Estimates for ideal, clean interfaces

ML-estimated r2SCAN+rVV10 gives SrHg (100) grown on hexagonal Co (0001) a W$_{sep}$ of 2.3 J/m². ML-estimated r2SCAN+rVV10 predicts that MnAs (10$\bar{1}$0) grown on SnO$_{2}$ (110) (remark: this method failed a lab check: work of separation) has a W$_{sep}$ of 1.2 J/m². ML-estimated r2SCAN+rVV10 gives MgCu$_{2}$ (111) grown on TaB$_{2}$ (10$\bar{1}$1) a W$_{sep}$ of 3 J/m². ML-estimated r2SCAN+rVV10 predicts that Rh$_{2}$P (111) grown on CoPt (001) has a W$_{sep}$ of 3 J/m². ML-estimated r2SCAN+rVV10 gives LuMg (111) grown on MgB$_{9}$N (0001) (remark: this method failed a lab check: work of separation) a W$_{sep}$ of 3.2 J/m². ML-estimated r2SCAN+rVV10 gives P6/mmm La10Si8O3(10-10) on Pmmn Cu3Sn(100) a W$_{sep}$ of 2 J/m². ML-estimated r2SCAN+rVV10 gives F-43m BP(100) on F-43m ThNiSn(100) a W$_{sep}$ of 2.8 J/m². ML-estimated r2SCAN+rVV10 predicts that ScSe (100) grown on ScAs (100) has a W$_{sep}$ of 1.4 J/m². ML-estimated r2SCAN+rVV10 predicts that hexagonal La (0001) grown on RbCl (100) (remark: this method failed a lab check: work of separation) has a W$_{sep}$ of 0.3 J/m². ML-estimated r2SCAN+rVV10 predicts that LaNi$_{2}$ (111) grown on CuTe (001) has a W$_{sep}$ of 1.5 J/m². ML-estimated r2SCAN+rVV10 predicts that Zr$_{3}$Ge (100) grown on Mo$_{2}$B (001) has a W$_{sep}$ of 4.2 J/m². ML-estimated r2SCAN+rVV10 predicts that ZnGa$_{2}$O$_{4}$ (100) grown on KSmS$_{2}$ (10$\bar{1}$4) has a W$_{sep}$ of 1.2 J/m². ML-estimated r2SCAN+rVV10 predicts that I4/mcm CuAl2(101) on P63/mmc Sr(0001) has a W$_{sep}$ of 1.8 J/m². ML-estimated r2SCAN+rVV10 predicts that Cmcm YGe(001) on P63mc BeO(10-10) (remark: this method failed a lab check: work of separation) has a W$_{sep}$ of 0.9 J/m². ML-estimated r2SCAN+rVV10 gives Co$_{2}$MnSi (110) grown on LiBr (100) (remark: this method failed a lab check: work of separation) a W$_{sep}$ of 0.4 J/m². ML-estimated r2SCAN+rVV10 gives NaCl-type LaBi (100)/hexagonal BaNiO3 (11-20) (remark: this method failed a lab check: work of separation) a W$_{sep}$ of 1.6 J/m². ML-estimated r2SCAN+rVV10 predicts that TiGa$_{3}$ (101) grown on ZnF$_{2}$ (100) (remark: this method failed a lab check: work of separation) has a W$_{sep}$ of 1.3 J/m². ML-estimated r2SCAN+rVV10 gives P42/mnm IrO2(101) on I4/mmm SrGa4(103) a W$_{sep}$ of 2.8 J/m². ML-estimated r2SCAN+rVV10 predicts that Ba (110)/BaO-ended BaZrO$_{3}$ (001) (remark: this method failed a lab check: a work of adhesion's change between two substrates) has a W$_{sep}$ of 0.7 J/m². ML-estimated r2SCAN+rVV10 gives Im-3m Ta(110) on Pbca ZnSb(001) (remark: this method failed a lab check: work of separation) a W$_{sep}$ of 2.4 J/m². ML-estimated r2SCAN+rVV10 gives Ge (100) grown on K$_{2}$HgO$_{2}$ (001) a W$_{sep}$ of 0.7 J/m². ML-estimated r2SCAN+rVV10 predicts that Fm-3m Ag(111) on C2/m TaAs2(20-1) has a W$_{sep}$ of 1.8 J/m². ML-estimated r2SCAN+rVV10 gives WSi$_{2}$ (101) grown on NiSi$_{2}$ (110) a W$_{sep}$ of 2.5 J/m². ML-estimated r2SCAN+rVV10 gives ZrAl$_{3}$ (101) grown on BaNbO$_{3}$ (110) a W$_{sep}$ of 1.7 J/m². ML-estimated r2SCAN+rVV10 predicts that NaI (110) grown on MgAl$_{2}$O$_{4}$ (110) has a W$_{sep}$ of 0.6 J/m². ML-estimated r2SCAN+rVV10 gives NbIr (100) grown on Sr$_{2}$NBr (0001) (remark: this method failed a lab check: work of separation) a W$_{sep}$ of 0.8 J/m². ML-estimated r2SCAN+rVV10 gives Tm (10$\bar{1}$1) grown on TaNi$_{3}$ (010) a W$_{sep}$ of 4.3 J/m². ML-estimated r2SCAN+rVV10 gives I4/mmm HfH2(101) on I4/mmm MoSi2(001) a W$_{sep}$ of 2.6 J/m². ML-estimated r2SCAN+rVV10 predicts that LaCuOS (001) grown on SrN$_{2}$O$_{6}$ (100) has a W$_{sep}$ of 0.5 J/m². ML-estimated r2SCAN+rVV10 predicts that P6/mmm LaCu2(0001) on P63/mmc Tm(0001) has a W$_{sep}$ of 3 J/m². ML-estimated r2SCAN+rVV10 gives Li$_{2}$Se (111) grown on CaSe (100) a W$_{sep}$ of 0.4 J/m². ML-estimated r2SCAN+rVV10 predicts that P4/mmm MnPt(001) on Pm-3m Cu3Au(110) has a W$_{sep}$ of 3.1 J/m².